Task: estimate the ML-r2SCAN meta-GGA result for Tc6H2SeS7 in C2/m, #12.
Answer: electron effective mass mn* (density of states) 2.9 m0

Q: What does ML-r2SCAN+rVV10 give for NaTlC2F8 in R-3, #148?
A: The electron effective mass mn* (density of states) is 2.50 m0.

Q: What does ML-r2SCAN meta-GGA give for Zr(NO4)F in Pnma, #62?
A: The electron effective mass mn* (density of states) is 5.7 m0.

Q: What does ML-r2SCAN+rVV10 give for BaPuCuSn3Cl14 in P-1, #2?
A: The electron effective mass mn* (density of states) is 10.8 m0.

Q: What does ML-r2SCAN+rVV10 give for Sr12AgGe2Te13 in C2/m?
A: The electron effective mass mn* (density of states) is 2.7 m0.

Q: What does ML-r2SCAN+rVV10 give for LiC5AsH3F4 in Cm, #8?
A: The electron effective mass mn* (density of states) is 4.6 m0.

Q: What does ML-r2SCAN meta-GGA give for BaGe4O9 in P321?
A: The electron effective mass mn* (density of states) is 0.39 m0.

Q: What does ML-r2SCAN meta-GGA give for Zn3MoO6 in P1, #1?
A: The electron effective mass mn* (density of states) is 2.9 m0.

Task: estimate the ML-r2SCAN+rVV10 result for MgBi2Se4 in P42.
Answer: electron effective mass mn* (density of states) 0.42 m0

Task: estimate the ML-r2SCAN meta-GGA result for BaLu2Mo4O16 in C2/c, #15.
Answer: electron effective mass mn* (density of states) 7.6 m0

Task: estimate the ML-r2SCAN+rVV10 result for CsK3Cu2Bi2 in Pm.
Answer: electron effective mass mn* (density of states) 0.31 m0

Q: What does ML-r2SCAN meta-GGA give for K5TeSe2 in P212121?
A: The electron effective mass mn* (density of states) is 1.49 m0.